None of the values below was calculated or measured; each is a machine-learned estimate of what the named method would yield. Some random noise has been added.

Checked the surrogate HSE06 binding energy (separated minus paired, all defects neutral) for Ti at an interstitial site as a nearest neighbour of interstitial C in Ge (Fd-3m) and got 2.0 eV.
For the Co(0001)/Ti-ended Mn5Si3-type Ti5Si3(0001) interface with 1.3e15 O atoms per square centimetre (remark: not checked against measurements), the surrogate r2SCAN relaxed separation energy per unit area is about 1.8 J/m².
If surrogate HSE06 is used for the defect in Ge (Fd-3m) made by adding a single Hf interstitial to a vacancy whose nearest neighbours include one B, the resulting interstitial binding energy (relative to the existing neutral cluster and a distant neutral interstitial, positive if bound) is about 4.6 eV.
For the pair binding energy of a defect pair in bixbyite Sc2O3 with an interstitial Ti atom next to a single P atom replacing Sc (remark: all defects neutral), surrogate HSE06 yields about 2.8 eV.
In this work, the sequential binding energy (energy with which the preformed neutral cluster holds one further neutral interstitial) for the defect in Si (Fd-3m) made by adding a single Al interstitial to a dopant-vacancy complex of composition Mg4V at the surrogate HSE06 level is about 3.9 eV.
The entry for an extra Cl atom between lattice sites in the interfacial region of amorphous Ho2Si2O7/Si(001) (remark: an idealized interface; a learned potential made the glass) records the surrogate r2SCAN dopant segregation energy as -3.18 eV.
Using surrogate HSE06, we find that the total complex binding energy (summed formation energies of the neutral constituents minus that of the neutral cluster) for a vacancy with one S and two P on neighbouring lattice sites in germanium is 5.3 eV.
The table lists the surrogate r2SCAN+rVV10 work of separation after relaxation for lithium niobate-type LiTaO3(10-10) covered first with 6.4e14 F atoms per square centimetre and then with Pt(001) (remark: this method failed a lab check: a work of adhesion's change between two substrates) as 1.42 J/m2.
